Surrogate-model predictions

The Ag_Hf-Mn_i pair in monoclinic HfO2 (space group P21/c) was studied in ML-estimated HSE06, where its energy released by the reaction Ag_Hf(-3) + Mn_i(-1) → Ag_Hf–Mn_i(-4) equals -0.07 eV.

Within surrogate HSE06, the As-on-Si substitution as a nearest neighbour of an interstitial Na atom in 4H-SiC is found to have a binding energy of the neutral pair of 0.35 eV.

Si at a site normally held by Al next to one Li atom in an interstitial position in α-Al2O3 was studied in estimated HSE06, where its binding energy (Fermi level at the valence band's top) equals -0.36 eV.

Interstitial Na paired with S occupying one Si site at nearest-neighbour distance in c-Si was studied in ML-predicted HSE06, where its complex binding energy for total charge 0 equals 0.78 eV.

Within surrogate HSE06, the K_i-O_i pair in InGaZnO4 (space group P2/m) (an ordered alloy) is found to have a binding energy (positive if they attract) (Fermi level at the valence band's top) of -0.29 eV.

Within ML-estimated HSE06, Ta on Ga's site next to interstitial Co in wurtzite GaN is found to have a fixed-charge binding energy (q = 0) of 0.54 eV.